Estimates, from a fitted model

For each compound: ML-estimated bulk modulus [GPa]; ML-estimated heat conductivity [W m⁻¹ K⁻¹]; ML-estimated Young's modulus [GPa]; ML-estimated coefficient of thermal expansion [10⁻⁶/K]; ML-estimated volume per atom [Å³]
Mo0.9W0.1Te2 | 38 13.6 69 8.9 25
S0.95Te0.05 | 10 1.36 16.7 28.8 26
Hg2BrO | 41 0.86 33.1 26.4 22
Ti2AlLiO6 | 140 3.78 208 9.6 10.3
As(HO)2 | 17 2.41 25.6 28.4 11.6
Se2RhAg | 79 1.25 60 11.0 19.8
Ta2Ni4O9 | 190 4.92 218 9.1 10.5
MgH | 43 71 65 27.4 12.1
Y2H4S5 | 35 2.29 48.4 13.6 17.7
NaInZr2O6 [C2/c] | 150 3.87 179 8.9 12.5
Zr0.92Mo0.08Br3.1 | 14 0.96 21.2 26.7 31
Cs3NdP2O8 | 47 1.12 59 21.1 17.9
Pd5CoMg2B2 | 160 26.6 153 13.7 13.0
Ga2Cd3Na2 | 40 26.1 53 29.2 22
HoNaCl4 | 23 1.19 24.5 24.1 27
Y6O5 | 130 14.6 183 11.2 15.5